Machine-learning estimates, not calculations

P-43m Cu3NbS4(110) on F-43m ScPdSb(110) / ML-estimated r2SCAN+rVV10 / W_sep: 1.38 J/m²